Values estimated by a neural network for known or invented materials (not first-principles results).

| Crystal | Symmetry | Case | Method | Remark | Result |
|---|---|---|---|---|---|
| TcSn15Hf8O47Cl | P1, No. 1 | - | ML-HSE06 | - | estimated band gap 2.14 eV |
| BiSiTe3 | R-3 | Sb on Te's site, in the growth that favours it most | ML-r²SCAN+rVV10 with HSE06 band edges | further charges may be stable | defect formation energy at mid-gap 0.36 eV |
| NaTaO3–BaxPb1−xTiO3 (x = 0.5) heterointerface on a (001) BaHf0.75Ti0.25O3 substrate | - | - | an ML model of a dielectric-dependent hybrid + spin-orbit coupling | this method failed a lab check | barrier height for electrons going from NaTaO3 to Ba0.5Pb0.5TiO3 -0.55 eV |
| Ga2Ti3Sr | P6/mmm, No. 191 | - | ML-r2SCAN | - | modulus of rigidity 50 GPa |